All values below are estimates from a machine-learned model of what the named method would give, not calculations or measurements. Some random noise has been added.

ML-estimated r²SCAN | an interface between ZrN and Ge(001) containing a single Cu interstitial (remark: an idealized interface) | segregation energy (final minus initial energy as the dopant leaves the semiconductor interior for the best interface site) | -1.8 eV
With ML-estimated r²SCAN, the segregation energy (dopant energy at the best interface site minus that inside the semiconductor) for the Bi/Si(111) heterointerface hosting the Mg-on-Si substitution (remark: an idealized interface) is -2.1 eV.
This section concerns an extra Au atom between lattice sites at the junction of W$_5$Si$_3$ and Si(111) (remark: an idealized interface), whose segregation energy per dopant atom in ML-estimated r²SCAN is -2.2 eV.
Applied to Te substituting for Ge at the interface of Ge(110) with an overlayer of Ag (fcc) (remark: an idealized interface), ML-estimated r²SCAN gives the energy of segregation (dopant at the optimal interface site minus dopant in the semiconductor) as about -2.4 eV.
For one Ti atom in an interstitial position sitting between the ScNiSi film and the Si(111) surface (remark: an idealized interface), we find the ML-estimated r²SCAN minimum segregation energy (interface minus semiconductor interior, at the most favourable site) to be -0.5 eV.
The entry for Mo at an interstitial site at the boundary between Si(001) and a film of Ir (fcc) (remark: an idealized interface) records the ML-estimated r²SCAN interfacial segregation energy as -2.49 eV.
With exchange and correlation described by ML-estimated r²SCAN, the segregation energy (dopant energy at the best interface site minus that inside the semiconductor) for NiP on Si(110) with the Be-on-Si substitution at the interface (remark: an idealized interface) is about -1.9 eV.
For reference, the ML-estimated r²SCAN solute segregation energy (energy with the dopant at its preferred interface site less that with it in the semiconductor) for the a-Sn$_{0.6}$Zn$_{0.4}$O$_{1.6}$/Si(001) interface with the Se_Si substitutional defect (remark: an idealized interface; a learned potential made the glass) is -1.7 eV.
For a single Sb atom replacing Ge at the Cr/Ge(001) interface (remark: an idealized interface), the interface segregation energy at the ML-estimated r²SCAN level of theory is -1.5 eV.
